NaLiSO4 (P31c)
functional: ML-r2SCAN
square of the largest thickness-shear coupling factor k: 2 %

tetragonal BaTiO3(100) covered by RbLuSe2(10-14)
functional: ML-r2SCAN+rVV10
interface dipole (ID): -0.2 eV

Ag2FeGa2 (C2/m)
functional: ML-r2SCAN
absorptive part of the interband relative permittivity at 0.75 eV: 51

CoW (C2)
functional: ML-r2SCAN
maximum phonon gap width Δω_max: 4 cm^-1

MgU3Cd2O12 (Cmmm)
functional: ML-r2SCAN shifted to the HSE06 gap with spin–orbit coupling
birefringence at 589 nm: 0.13

Hg3(AsO4)Br (P-62m)
functional: ML-r2SCAN
density-of-states mass m_d* for holes: 3.1 m_e

Ni2CuSi2 (Cmcm)
functional: ML-r2SCAN
colour parameter L*: 77

ZrGeO3 (R-3), interstitial Rh
functional: ML-r2SCAN+rVV10, against HSE06's band edges
distance of the deepest charge transition level from the closer band edge: 1.2 eV

CaZr5O11 (Cmcm), evaluated at temperature T = 300 K
functional: ML-r2SCAN+U
lattice thermal diffusivity: 1.7 mm²/s

AgMg(110)/LaB6(111) (calcium hexaboride type)
functional: ML-r2SCAN+rVV10
remark: this method failed a lab check
W_adh (upper limit 2 × metal surface energy): 1.4 J m⁻²

PbSeO3 (P41), evaluated at temperature T = 300 K
functional: ML-r2SCAN
lattice thermal diffusivity: 0.39 mm²/s

Y2Si4O9 (P2/c)
functional: ML-r2SCAN+U
F_vib including zero-point energy at 298 K: 66 meV/atom